formula & symmetry & method & ΔH_f [eV atom⁻¹] \\
\hline
Sr2OCN2 & C2/c, monoclinic & ML-rev-vdW-DF2 & -1.58 \\